Estimates for ideal, clean interfaces

With ML-estimated r²SCAN+rVV10, we obtain for a tetragonal Pd4Se (100)/tetragonal RuO2 (101) stack a work of interfacial separation of 2 J m-2.

With ML-estimated r²SCAN+rVV10, we obtain for an orthorhombic CoGe2 (110)/hexagonal YbSi2 (10-11) stack a work of interfacial separation of 2.44 J m-2.

With ML-estimated r²SCAN+rVV10, we obtain for a tetragonal Hf3Ge2 (110)/cubic K3OI (110) stack (remark: this method failed a lab check: work of separation) a work of interfacial separation of 0.42 J m-2.

Calculations on a tetragonal YSi2 (001)/orthorhombic CrB4 (101) stack with ML-estimated r²SCAN+rVV10 yield a work of interfacial separation of 2.34 J m-2.

With ML-estimated r²SCAN+rVV10, we obtain for a cubic LuRh2 (111)/trigonal V6C5 (0001) stack a work of interfacial separation of 5.08 J m-2.

Calculations on a tetragonal CrO2 (100)/cubic ScPt3 (100) stack with ML-estimated r²SCAN+rVV10 yield a work of interfacial separation of 2.61 J m-2.

With ML-estimated r²SCAN+rVV10, we obtain for an orthorhombic SrGd2O4 (001)/cubic TbN (100) stack a work of interfacial separation of 1.03 J m-2.

Calculations on a tetragonal IrO2 (100)/orthorhombic ScGe (111) stack with ML-estimated r²SCAN+rVV10 yield a work of interfacial separation of 4.16 J m-2.

Calculations on P63/mmc Ru(0001) on R-3m NaN3(11-20) with ML-estimated r²SCAN+rVV10 (remark: this method failed a lab check: work of separation) yield a work of interfacial separation of 0.69 J m-2.

Calculations on a cubic SrPd2 (111)/cubic AgCl (100) stack with ML-estimated r²SCAN+rVV10 (remark: this method failed a lab check: work of separation) yield a work of interfacial separation of 1.48 J m-2.

With ML-estimated r²SCAN+rVV10, we obtain for a cubic NiAl (110)/orthorhombic NdRhO3 (001) stack (remark: this method failed a lab check: work of separation) a work of interfacial separation of 2.78 J m-2.

Calculations on a cubic Bi12SiO20 (110)/cubic RbI (110) stack with ML-estimated r²SCAN+rVV10 yield a work of interfacial separation of 0.56 J m-2.